Q: What does ML-r2SCAN+rVV10 with HSE06 band edges give for the α-Ge3N4 (10-10)/tetragonal CuBSe2 (110) heterointerface?
A: The valence offset (film less substrate) is -1.16 eV.

Task: estimate the ML model of the study of adsorption in HSE06 (starting from r2SCAN's structures) result for ordered LaGa0.5Al1.5 (01-12) (space group No. 166).
Answer: adsorption energy of CH3 by HSE06 0.31 eV

Task: estimate the ML-DFT (r2SCAN) result for Li2Pd2Y (space group No. 123).
Answer: bulk modulus 62 GPa

Q: What does ML-r2SCAN+rVV10 give for C14H18Cl2N2O2Zr (space group Cc)?
A: The hole mass is 10.5 m_e.

Task: estimate the ML-r2SCAN+U result for Lu2O9W2 (1 0 -1) (space group No. 14).
Answer: ionization energy 7.50 eV

Task: estimate the ML-r2SCAN+rVV10 with HSE06 band edges result for I4/mmm Bi2O2Se(101) on F-43m InSb(110), fit 2.
Answer: valence offset (film less substrate) -1.08 eV

Task: estimate the ML-hybrid DFT (HSE06) result for Ba5Mg5Se12Sr2 (10-11) (space group No. 148) (from the bulk band edges).
Answer: ionization energy 5.27 eV

Task: estimate the ML-DFT (r2SCAN) result for RbCd2(BO3)Cl2 (space group R32) (at 300 K).
Answer: isotopically pure lattice thermal conductivity 0.82 W/(m K)

Task: estimate the ML-r2SCAN+rVV10 result for AlLuS3 (space group No. 169).
Answer: formation energy -1.77 eV/atom

Task: estimate the ML-r2SCAN+rVV10 result for Ba3P4 (1 0 0) (space group No. 43) (from the bulk band edges).
Answer: ionization energy 3.27 eV

Q: What does ML-r2SCAN+rVV10 give for amorphous Si23Ge10.3O66.7 (remark: a learned potential made the glass)?
A: The Young's modulus is 60 GPa.

Q: What does ML-r2SCAN+U give for a pair of Cr_Nb and Nb_Cr antisite defects in CrNbO5 (space group No. 4) (charge: 0)?
A: The energy to exchange two nearby atoms is 0.40 eV.

Q: What does ML-r2SCAN+rVV10 give for At6Cl3KNa2Tl2 (space group No. 2)?
A: The hole mass is 1.16 m_e.

Task: estimate the ML-r2SCAN with HSE06's shift result for amorphous Zr14.8La9.2Hf8.8Al2.5O64.7 (remark: a learned potential made the glass; this method failed a lab check).
Answer: estimated Tauc gap 5.30 eV

Q: What does ML-r2SCAN+rVV10 give for Ag2MgS4Sn (space group No. 82)?
A: The estimated band gap is 1.26 eV.

Task: estimate the ML-DFT (r2SCAN) result for TiPt7Ag (space group P312).
Answer: bulk modulus 238 GPa